SrCdGa₄O₈(011) surface (space group Imm2)
functional: an ML model of the study of adsorption in HSE06+D4 (starting from r2SCAN's structures)
HSE06-D4 Ead of H: -0.61 eV

CdZnBe₂O₄(111) surface (space group Pc)
functional: an ML model of the study of adsorption in HSE06 (starting from r2SCAN+rVV10's structures)
HSE06-calculated oxygen adsorption energy ΔE_O: 3.13 eV

MnSiSb₂(111) surface (space group I4̄2d)
functional: ML-RPBE
Ead of N using RPBE: 0.28 eV

Mn13Sn4TaO18 (space group P4/nmm), (100) surface
functional: ML-RPBE
energy of adsorption of CO (GGA-RPBE): -0.60 eV

Mn4TeS5 (space group I4/m), (001) surface
functional: an ML model of the study of adsorption in HSE06 (starting from r2SCAN+rVV10's structures)
energy of adsorption of CO from the Heyd–Scuseria–Ernzerhof (HSE06) functional: -0.31 eV

Ti₂AlSi₃(051) surface (space group Amm2)
functional: an ML model of the study of adsorption in HSE06 (starting from r2SCAN's structures)
HSE06-calculated hydrogen adsorption energy ΔE_H: -0.49 eV

Ta₅SiSb₁₂(001) surface (space group P1̄)
functional: ML-RPBE
energy of adsorption of OH (GGA-RPBE): -0.09 eV

Tl7PtCu8Br (space group Pmmn), (001) surface
functional: ML-RPBE
Ead of C using RPBE: 4.54 eV

Zr3GaN (space group Cmcm), (221) surface
functional: ML-RPBE
Ead of O using RPBE: -2.96 eV

BaMgAu₅(104) surface (space group I4̄m2)
functional: ML-r2SCAN meta-GGA
r²SCAN adsorption energy of COOH: -1.33 eV

LiY₄Ca₃(100) surface (space group P2/m)
functional: ML-RPBE
Ead of H using RPBE: -0.79 eV

AlScO2 (space group P63/mmc), (10-10) surface
functional: ML-RPBE
Ead of O using RPBE: -2.29 eV